These calculated values have been blurred a little, so none is exact

monoclinic HfO2, lanthanum on the hafnium site complexed with an oxygen monovacancy | approximate HSE06 (remark: the host may rearrange around La_Hf(+2)) | binding energy (positive if they attract) (Fermi level at the host's own trapped hole's level): 0.42 eV